# Output of a DFT surrogate for real and hypothetical materials (not calculations)

ML-r2SCAN with spin–orbit coupling run on CaTiO3 (calcium titanium oxide) (P4mm) finished: r2SCAN gap with SOC = 2.45 eV
ML-r2SCAN with spin–orbit coupling run on C2Cu4N5NaO6 (C2/c) finished: r2SCAN gap with SOC = 1.12 eV
ML-r2SCAN with spin–orbit coupling run on Ag2SI4 (I4/m) finished: r2SCAN gap with SOC = 1.37 eV
ML-r2SCAN with spin–orbit coupling run on Hg2K2STe2 (C2/m) finished: r2SCAN gap with SOC = 0.68 eV